Surrogate-model predictions

Calculations on a substitutional boron impurity at the carbon site next to a substitutional magnesium impurity at the carbon site in 4H-SiC in P6_3mc with ML-HSE06 (remark: shallow levels aren't counted) yield an E_c − ε(+/2+) of 2.71 eV.